Surrogate-model predictions

- monoclinic HfO2, lithium in place of one hafnium atom next to titanium substituting for hafnium: ML-estimated HSE06 binding energy of the complex formed via Li_Hf(0) + Ti_Hf(0) → Li_Hf–Ti_Hf(0) 0.33 eV